crystal & symmetry & system & theory & remark & result \\
\hline
CoPtP & Pmn21 & - & ML-r2SCAN & - & plasma frequency 2.34 eV \\
vanadium nitride (001)/platinum(111) interface & - & - & ML-r²SCAN+rVV10 & this method failed a lab check & interfacial cleavage energy 2.40 J/m^2 \\
monolayer α-In2Se3 (octahedral In down) on ZrC(100) & - & - & ML-r²SCAN+rVV10 with HSE06 band edges & this method failed a lab check & Ec − EF at the interface -0.51 eV \\
C2/m In2Ge2O7(010) on Pm-3m TaIr3(100) & - & - & ML-r²SCAN+rVV10 & this method failed a lab check & work of separation (WoS) 3.18 J/m^2 \\
PdGa2Ge & Cmcm & - & ML-r2SCAN & - & predicted Eg 0.00 eV \\
P-3m1 CaO2H2(0001) on Fm-3m SrO(100) & - & - & ML-r²SCAN+rVV10 with HSE06 band edges & - & valence band offset Ev(CaO2H2) − Ev(SrO) -1.48 eV \\
tetragonal HoLiTe2 & P-421m, tetragonal & (001)-oriented surface & ML-r²SCAN+rVV10 & 4f levels left out & ionization potential 4.92 eV \\
trigonal Sc2Zn4Pt2B & P-3m1, trigonal & - & ML-r2SCAN & - & predicted Eg 0.00 eV \\
orthorhombic gold(III) oxide (110) on a tetragonal Bi2OS2(001) substrate & - & - & ML-r²SCAN+rVV10 with HSE06 band edges & - & valence band offset Ev(Au2O3) − Ev(Bi2OS2) -0.75 eV \\
rhombohedral ScMo5IrRu3 & R-3m, rhombohedral & - & ML-r2SCAN & - & bulk modulus K 258 GPa \\
cubic cadmium selenochromite & Fd-3m, cubic & Cr–Cd antisite pair, charge: 0 & ML-r2SCAN & - & antisite pair formation energy (nearby sites) 1.77 eV \\
tetragonal silver aluminium diselenide & I-42d, tetragonal & Se_{i} & ML-DD-RSH-CAM & further charges may be stable & transition level ε(+/0) measured from the VBM 0.64 eV \\
trigonal ScGe3N5 & P3m1, trigonal & - & ML-r2SCAN & - & formation energy -0.50 eV atom⁻¹ \\
TlCu3S2 & C2/m & - & ML-r²SCAN+rVV10 & - & me* 0.40 mₑ \\
Zn26MnF54 & Fm-3m & - & ML-r2SCAN & - & predicted Eg 2.48 eV \\
tetragonal Ti2Ni2InSb & I-42d, tetragonal & Po_{Sb} & ML-HSE06 & further charges may be stable & transition level ε(+/0) measured from the VBM 0.52 eV \\